Output of a DFT surrogate (not calculations).

| Formula | Symmetry | Functional | Mean electron mass [electron masses] |
|---|---|---|---|
| triclinic C12H15NO3 | P-1 | ML-r2SCAN+rVV10 | 6.8 |
| LiInSiO4 | Pnma | ML-r2SCAN | 0.44 |
| hexagonal Cs3V2Br9 | P63/mmc | ML-r2SCAN+U+rVV10 | 10.5 |
| triclinic SrHf2ZrF14 | P1 | ML-r2SCAN | 15.0 |
| monoclinic ErAgAs2Se6 | P21 | ML-r2SCAN+rVV10 | 0.87 |
| monoclinic K3CeBi2S6 | C2/m | ML-r2SCAN+rVV10 | 1.15 |
| C13H16AgClN2 | P-1 | ML-r2SCAN+rVV10 | 5.8 |
| RbIn2TaBr8 | P2/m | ML-r2SCAN+rVV10 | 1.90 |
| monoclinic CaRhAl3Se7 | P21 | ML-HSE06 with spin-orbit coupling where it matters, over all directions | 1.15 |
| trigonal BaLi8PuFe2Se10 | P3m1 | ML-r2SCAN | 12.2 |
| monoclinic AcGd3Nb4Cl4O14 | C2/c | ML-r2SCAN | 10.5 |
| triclinic CaZnCd2As2Br2 | P-1 | ML-r2SCAN+rVV10 | 0.203 |
| CaSn2P2 | P63/mmc | ML-r2SCAN+rVV10 | 0.39 |
| trigonal Cs3RbNa2Bi2 | P3m1 | ML-r2SCAN+rVV10 | 0.140 |
| Cs6Ba3Sr2Ti6O22 | R-3m | ML-r2SCAN | 9.8 |
| ScTeO4 | Fmmm | ML-r2SCAN | 1.04 |
| orthorhombic HoSeBr | Pmmn | ML-r2SCAN+rVV10 | 0.83 |
| B8P4Cl6 | P-1 | ML-r2SCAN+rVV10 | 1.47 |
| monoclinic Bi2SBr2 | C2/m | ML-r2SCAN+rVV10 | 0.32 |
| monoclinic C11H16AsO5P | P21 | ML-r2SCAN+rVV10 | 5.1 |
| CaMg2I6 | P-31m | ML-r2SCAN+U | 0.75 |
| Sr2CaSiGe4Se9 | P-1 | ML-r2SCAN+rVV10 | 0.54 |
| CaAl4P2O12 | I4/m | ML-r2SCAN | 0.56 |
| orthorhombic SrCa2ZnS4 | Cmcm | ML-r2SCAN+rVV10 | 0.51 |
| Mg3(AsO4)2·8H2O | C2/c | ML-r2SCAN+rVV10 | 0.50 |
| monoclinic Mg2Ta2VO8 | C2/c | ML-r2SCAN+U | 5.8 |
| Na3Sb | P2/m | ML-r2SCAN | 0.118 |
| monoclinic Pb4FeBi6S14 | P21/c | ML-r2SCAN | 0.64 |
| trigonal NaBiMgCl6 | P-31c | ML-r2SCAN+rVV10 | 1.71 |
| orthorhombic FeAlBO4 | Pnma | ML-r2SCAN | 11.1 |
| triclinic C11H15ClF4O | P-1 | ML-r2SCAN+rVV10 | 6.9 |
| cubic LiScNiSn | F-43m | ML-HSE06 with spin-orbit coupling where it matters, over all directions | 0.87 |